Machine-learning estimates for known or invented materials (not simulated directly).

1. calcium carbonate (C2, no. 5), Ca_C + C_Ca antisite pair, charge: 0: ML-r2SCAN meta-GGA close anti-site pair energy 4.62 eV